# Approximate values from a learned model for possibly hypothetical materials

ML-r²SCAN+rVV10 predicts that amorphous TeHfOx (Te:Hf = 75:25) (remark: a learned potential made the glass) has a formation energy of -1.73 eV/atom. ML-r²SCAN+rVV10 gives amorphous Si90Ca10 oxynitride with 38% N (remark: a learned potential made the glass) a formation energy of -2.20 eV/atom.